Machine-learning estimates, not calculations

According to ML-r2SCAN+rVV10, V2AlC(0001) (P63/mmc) on an AlAsO4(01-12) (P3121) substrate (remark: this method failed a lab check: work of separation) has a work of separation of 3.6 J/m^2. At the ML-r2SCAN+rVV10 level, YPt3(100) (Pm-3m) on a LaAsTe(001) (Pnma) substrate (remark: this method failed a lab check: work of separation) shows a work of separation of 2.5 J/m^2. At the ML-r2SCAN+rVV10 level, Fm-3m Rh(100) on F-43m CdTe(110) (remark: this method failed a lab check: work of separation) shows a work of separation of 2.1 J/m^2. According to ML-r2SCAN+rVV10, YSi2(10-11) (P6/mmm) on a V(110) (Im-3m) substrate has a work of separation of 3.6 J/m^2. At the ML-r2SCAN+rVV10 level, Cu(100) (Fm-3m) on an IrGe(011) (Pnma) substrate shows a work of separation of 2.7 J/m^2. According to ML-r2SCAN+rVV10, P4/mmm BaNb4O6(100) on P-62m SrP(10-10) (remark: this method failed a lab check: work of separation) has a work of separation of 2.3 J/m^2. At the ML-r2SCAN+rVV10 level, TaIr3(100) (Pm-3m) on a Ru(10-10) (P63/mmc) substrate shows a work of separation of 6.3 J/m^2. According to ML-r2SCAN+rVV10, FeB(001) (Pnma) on a NiS(11-20) (R3m) substrate has a work of separation of 2.3 J/m^2. At the ML-r2SCAN+rVV10 level, Sr(111) on top of Ta-terminated ε-TaN-structured TaN(0001) (remark: this method has passed no lab check, and failed one on pairs that react) shows a work of separation of 2.7 J/m^2. At the ML-r2SCAN+rVV10 level, In(101) on top of VN(110) (remark: this method has passed no lab check, and failed one on pairs that react) shows a work of separation of 1.9 J/m^2. At the ML-r2SCAN+rVV10 level, MoP(0001) (P-6m2) on an InP(111)B (F-43m) substrate (remark: this method failed a lab check: work of separation) shows a work of separation of 4.1 J/m^2. According to ML-r2SCAN+rVV10, SrAg5(11-21) (P6/mmm) on a ZnSnF6(01-12) (R-3) substrate (remark: this method failed a lab check: work of separation) has a work of separation of 1 J/m^2. According to ML-r2SCAN+rVV10, CuAu(101) on top of KCl(110) (remark: this method failed a lab check: a work of adhesion's change between two substrates) has a work of separation of 0.5 J/m^2. According to ML-r2SCAN+rVV10, TaC(100) (Fm-3m) on a NbRu(110) (P4/mmm) substrate has a work of separation of 3.6 J/m^2. At the ML-r2SCAN+rVV10 level, Zr3Si(100) (P42/n) on a ZrH2(101) (I4/mmm) substrate shows a work of separation of 2.6 J/m^2. At the ML-r2SCAN+rVV10 level, Tm(0001) (P63/mmc) on a TaSe3(10-1) (P21/m) substrate shows a work of separation of 2.9 J/m^2. According to ML-r2SCAN+rVV10, MgAg(100) (Pm-3m) on a CdSe(11-20) (P63mc) substrate (remark: this method failed a lab check: work of separation) has a work of separation of 1 J/m^2. According to ML-r2SCAN+rVV10, Ru2B3(10-11) (P63/mmc) on a Sn(101) (I41/amd) substrate has a work of separation of 2.4 J/m^2. According to ML-r2SCAN+rVV10, C2/c Y2MoO6(100) on I-42m Cu2ZnGeSe4(001) has a work of separation of 0.6 J/m^2. According to ML-r2SCAN+rVV10, HfRu(110) (Pm-3m) on a Ni5Ge3(100) (C2) substrate has a work of separation of 4 J/m^2. At the ML-r2SCAN+rVV10 level, R3m InSe(0001) on P63mc AlN(0001)A shows a work of separation of 0.3 J/m^2. At the ML-r2SCAN+rVV10 level, Tl(0001) on ZrO2(100) (polar orthorhombic hafnia structure) (remark: this method failed a lab check: a work of adhesion's change between two substrates) shows a work of separation of 0.5 J/m^2. According to ML-r2SCAN+rVV10, R-3c TeO3(01-12) on Cmc21 Zn2PN3(100) has a work of separation of 2.2 J/m^2. According to ML-r2SCAN+rVV10, R-3m KYS2(10-14) on Fm-3m NaBr(110) has a work of separation of 0.4 J/m^2.